A fitted model's guesses for real and hypothetical materials

When Cr5Mn [Cmmm] is calculated with ML-GGA-PBEsol, the ρ(300 K) is 30.2 micro-ohm cm.
When ScPd$_2$Sn [Fm$\bar{3}$m] is calculated with ML-PBEsol + spin-orbit coupling, the ρ(300 K) is 51 micro-ohm cm.
When Hf3Zn3CuRh2 [I-43d] is calculated with ML-r²SCAN, the ρ(300 K) is 70 micro-ohm cm.
We ran ML-PBEsol + spin-orbit coupling on Mn$_5$Ni$_{10}$As$_6$ [Pm] and found that its ρ(300 K) is 85 micro-ohm cm.
We ran ML-PBEsol + spin-orbit coupling on BaAgSn3 [I4mm] and found that its ρ(300 K) is 21.0 micro-ohm cm.
When Zr2Sc2GeN3 [P63/mmc] is calculated with ML-r²SCAN, the ρ(300 K) is 34.2 micro-ohm cm.
When Ru$_7$Pd$_9$ [I4/mmm] is calculated with ML-GGA-PBEsol, the ρ(300 K) is 20.5 micro-ohm cm.
We ran ML-r²SCAN on Y3Cu2Pd4W [Pmmn] and found that its ρ(300 K) is 42.3 micro-ohm cm.
When VLuB4 [P6/mmm, No. 191] is calculated with ML-r²SCAN, the ρ(300 K) is 10.1 micro-ohm cm.
We ran ML-r²SCAN on Zr$_6$P$_6$Pd$_7$Rh [I222] and found that its ρ(300 K) is 121 micro-ohm cm.
When HfNbInC [P6$_3$mc] is calculated with ML-r²SCAN, the ρ(300 K) is 21.9 micro-ohm cm.
When Ba$_9$GePd$_5$Pt$_3$ [Cmcm] is calculated with ML-r²SCAN, the ρ(300 K) is 89 micro-ohm cm.
We ran ML-PBEsol + spin-orbit coupling on YbAg$_2$Ge$_2$ [I4/mmm] and found that its ρ(300 K) is 12.4 micro-ohm cm.
When CeFeSi$_2$ [C2] is calculated with ML-r²SCAN, the ρ(300 K) is 119 micro-ohm cm.
When ZnPt$_5$ [F$\bar{4}$3m] is calculated with ML-PBEsol + spin-orbit coupling, the ρ(300 K) is 28.4 micro-ohm cm.
We ran ML-GGA-PBEsol on Zr$_9$In$_7$Ti$_2$ [P6/mmm] and found that its ρ(300 K) is 78 micro-ohm cm.
When PtBa$_2$ [Fm$\bar{3}$m] is calculated with ML-r²SCAN, the ρ(300 K) is 25.0 micro-ohm cm.
We ran ML-r²SCAN on Ba$_3$DyInSiSb$_3$Rh$_4$ [P1] and found that its ρ(300 K) is 81 micro-ohm cm.
We ran ML-PBEsol + spin-orbit coupling on Mo$_2$Pd$_9$Cu [P4/mmm] and found that its ρ(300 K) is 43.8 micro-ohm cm.
We ran ML-r²SCAN on Y3IrPt2Au3 [P-62m] and found that its ρ(300 K) is 26.4 micro-ohm cm.
We ran ML-r²SCAN on Y$_2$Tc$_3$Ga [P6$_3$/mmc] and found that its ρ(300 K) is 49 micro-ohm cm.
When Sc$_6$V$_2$GeC$_4$ [P6$_3$/mmc] is calculated with ML-r²SCAN, the ρ(300 K) is 67 micro-ohm cm.
When ScGaSb2 [Pbam] is calculated with ML-r²SCAN, the ρ(300 K) is 41.3 micro-ohm cm.
We ran ML-r²SCAN on LaIrAl$_4$Si$_2$ [P4/mmm] and found that its ρ(300 K) is 30.1 micro-ohm cm.
When Sc6VGa3S5 [I4/mmm] is calculated with ML-r²SCAN, the ρ(300 K) is 49 micro-ohm cm.
When Ba$_3$Pd$_4$Sb$_4$ [Cm] is calculated with ML-r²SCAN, the ρ(300 K) is 64 micro-ohm cm.
When Zn$_4$In$_4$AgPd [I4/mmm] is calculated with ML-r²SCAN, the ρ(300 K) is 11.2 micro-ohm cm.
When Ti4NbN4 [I4/m] is calculated with ML-r²SCAN, the ρ(300 K) is 37.4 micro-ohm cm.
When Nb$_5$Al$_3$B [Pmm2] is calculated with ML-PBEsol + spin-orbit coupling, the ρ(300 K) is 49 micro-ohm cm.
When LaIrGa$_5$ [P4/mmm] is calculated with ML-PBEsol + spin-orbit coupling, the ρ(300 K) is 21.2 micro-ohm cm.
When La$_2$Ag$_3$Al$_5$ [P4mm] is calculated with ML-r²SCAN, the ρ(300 K) is 23.2 micro-ohm cm.
When BiPtGe [P2$_1$3] is calculated with ML-r²SCAN, the ρ(300 K) is 39.4 micro-ohm cm.